Estimates from a network trained on simulations for materials that may not exist (not calculations).

Zr-terminated SrZrO3(101)–Al3Sc(111) interface by ML-r²SCAN+rVV10 (remark: this method failed a lab check) → effective work of adhesion min(W_sep, 2γ_metal) 1.31 J/m^2
Hf-terminated SrHfO3(010)–Sr(111) interface by ML-r²SCAN+rVV10 (remark: this method failed a lab check) → effective work of adhesion min(W_sep, 2γ_metal) 0.88 J/m^2
TiSi(110)–Au(111) interface by ML-r²SCAN+rVV10 (remark: this method failed a lab check) → effective work of adhesion min(W_sep, 2γ_metal) 2.41 J/m^2
VN(110)–Fe(110) interface by ML-r²SCAN+rVV10 (remark: this method failed a lab check) → effective work of adhesion min(W_sep, 2γ_metal) 4.02 J/m^2
TiSi-terminated Ti5Si3(0001)–RuAl(110) interface by ML-r²SCAN+rVV10 (remark: this method failed a lab check) → effective work of adhesion min(W_sep, 2γ_metal) 4.12 J/m^2
AgMg(110) on GeO2(100) (rutile structure) by ML-r²SCAN+rVV10 (remark: this method failed a lab check) → effective work of adhesion min(W_sep, 2γ_metal) 1.41 J/m^2
KMgF3(110)–Fe(110) interface by ML-r²SCAN+rVV10 (remark: this method failed a lab check) → effective work of adhesion min(W_sep, 2γ_metal) 0.74 J/m^2
OsB2(110)–V(110) interface by ML-r²SCAN+rVV10 (remark: this method failed a lab check) → effective work of adhesion min(W_sep, 2γ_metal) 5.6 J/m^2
VB(111)–Pt(111) interface by ML-r²SCAN+rVV10 (remark: this method failed a lab check) → effective work of adhesion min(W_sep, 2γ_metal) 4.09 J/m^2
SrF2(110)–Zn(0001) interface by ML-r²SCAN+rVV10 (remark: this method failed a lab check) → effective work of adhesion min(W_sep, 2γ_metal) 0.436 J/m^2
NbC(110)–TiN(001) interface by ML-r²SCAN+rVV10 (remark: this method failed a lab check) → effective work of adhesion min(W_sep, 2γ_metal) 2.57 J/m^2
Ti-terminated Ti5Si3(0001)–Os(0001) interface by ML-r²SCAN+rVV10 (remark: this method failed a lab check) → effective work of adhesion min(W_sep, 2γ_metal) 4.23 J/m^2
BaF2(111)–In(101) interface by ML-r²SCAN+rVV10 (remark: this method failed a lab check) → effective work of adhesion min(W_sep, 2γ_metal) 0.338 J/m^2
ThO2(110)–Pb(001) interface by ML-r²SCAN+rVV10 (remark: this method failed a lab check) → effective work of adhesion min(W_sep, 2γ_metal) 0.57 J/m^2
ZnO(10−10)–Rh(111) interface by ML-r²SCAN+rVV10 (remark: this method failed a lab check) → effective work of adhesion min(W_sep, 2γ_metal) 1.85 J/m^2
LaB6(111)–Fe(110) interface by ML-r²SCAN+rVV10 (remark: this method failed a lab check) → effective work of adhesion min(W_sep, 2γ_metal) 2.98 J/m^2
brookite-type TiO2(110)–Os(0001) interface by ML-r²SCAN+rVV10 (remark: this method failed a lab check) → effective work of adhesion min(W_sep, 2γ_metal) 1.29 J/m^2
TaC(001)–Ni(001) interface by ML-r²SCAN+rVV10 (remark: this method failed a lab check) → effective work of adhesion min(W_sep, 2γ_metal) 3.56 J/m^2
MoSi-terminated Mo3Si(001)–Os(0001) interface by ML-r²SCAN+rVV10 (remark: this method failed a lab check) → effective work of adhesion min(W_sep, 2γ_metal) 4.67 J/m^2
LaScO3(010)–Cu(111) interface by ML-r²SCAN+rVV10 (remark: this method failed a lab check) → effective work of adhesion min(W_sep, 2γ_metal) 1.25 J/m^2
Li2CO3(001)–Zn(0001) interface by ML-r²SCAN+rVV10 (remark: this method failed a lab check) → effective work of adhesion min(W_sep, 2γ_metal) 0.324 J/m^2
TiSi-terminated Ti5Si3(10−11)–Pt(001) interface by ML-r²SCAN+rVV10 (remark: this method failed a lab check) → effective work of adhesion min(W_sep, 2γ_metal) 5.0 J/m^2
NiAl(110) on TaN(001) (rock salt structure) by ML-r²SCAN+rVV10 (remark: this method failed a lab check) → effective work of adhesion min(W_sep, 2γ_metal) 2.53 J/m^2
Ti-terminated Ti3SiC2(0001)–Pd(001) interface by ML-r²SCAN+rVV10 (remark: this method failed a lab check) → effective work of adhesion min(W_sep, 2γ_metal) 4.22 J/m^2